Surrogate-model predictions

We ran ML-predicted r2SCAN+rVV10 on L12 VRh3(110) grown on cubic AlP(110) (remark: this method failed a lab check: work of separation) and found that its interface separation energy is 3.65 J/m2.
When hexagonal YCu5(11-21) grown on tetragonal InPS4(100) is calculated with ML-predicted r2SCAN+rVV10 (remark: this method failed a lab check: work of separation), the interface separation energy is 1.68 J/m2.
We ran ML-predicted r2SCAN+rVV10 on hexagonal LaZn5(10-10) grown on cubic Laves phase PrPt2(100) and found that its interface separation energy is 3.06 J/m2.
When Pb(111) on KMgF3(110) (cubic perovskite structure) is calculated with ML-predicted r2SCAN+rVV10 (remark: this method failed a lab check: a work of adhesion's change between two substrates), the work of interfacial separation per unit area is 0.32 J/m2.
When α-Pt2Si(100) grown on rhombohedral MgTiO3(01-12) is calculated with ML-predicted r2SCAN+rVV10 (remark: this method failed a lab check: work of separation), the interface separation energy is 1.25 J/m2.
We ran ML-predicted r2SCAN+rVV10 on the interface between Zr(0001) and NiSi(111) (remark: this method has passed no lab check, and failed one on pairs that react) and found that its work of interfacial separation per unit area is 4.26 J/m2.
We ran ML-predicted r2SCAN+rVV10 on rhombohedral Bi4Se3(0001) grown on orthorhombic SrV2O6(100) (remark: this method failed a lab check: work of separation) and found that its interface separation energy is 0.32 J/m2.
When CsCl-type LiTl(110) grown on orthorhombic Pd2B(010) is calculated with ML-predicted r2SCAN+rVV10, the interface separation energy is 2.03 J/m2.
We ran ML-predicted r2SCAN+rVV10 on C15 YNi2(111) grown on trigonal ZrSe2(0001) (remark: this method failed a lab check: work of separation) and found that its interface separation energy is 1.96 J/m2.
When P6222 TaGe2(10-10) on I4/mcm W5Si3(110) is calculated with ML-predicted r2SCAN+rVV10, the interface separation energy is 3.6 J/m2.
When monoclinic Nb6C5(110) grown on α-MoB(001) is calculated with ML-predicted r2SCAN+rVV10, the interface separation energy is 3.94 J/m2.
We ran ML-predicted r2SCAN+rVV10 on R-3m PdCoO2(01-12) on P63/mmc AgAlO2(10-10) (remark: this method failed a lab check: work of separation) and found that its interface separation energy is 1.49 J/m2.
We ran ML-predicted r2SCAN+rVV10 on α-Ga(111) grown on trigonal TiS2(0001) (remark: this method failed a lab check: work of separation) and found that its interface separation energy is 0.95 J/m2.
We ran ML-predicted r2SCAN+rVV10 on cubic MgAu(111) grown on tetragonal Mn2Au(001) and found that its interface separation energy is 2.39 J/m2.
We ran ML-predicted r2SCAN+rVV10 on orthorhombic Fe3Al2Si4(010) grown on L21 Co2FeAl(110) and found that its interface separation energy is 3.43 J/m2.
We ran ML-predicted r2SCAN+rVV10 on rhombohedral InBO3(10-11) grown on orthorhombic Ca2SiO4(010) and found that its interface separation energy is 2.11 J/m2.